Approximate values from a learned model.

formula; functional; remark; W_sep [J/m²]
SeO2(100) on top of LaYO3(001); ML-r²SCAN+rVV10; this method failed a lab check; 1.28
Na2Se(110) on top of Nb3Sn(111); ML-r²SCAN+rVV10; this method failed a lab check; 1.41
K2O(111) on top of RuO2(100); ML-r²SCAN+rVV10; this method failed a lab check; 0.79
I4/m Ti5Te4(100) on P4mm PbTiO3(100), fit 2; ML-r²SCAN+rVV10; this method failed a lab check; 0.57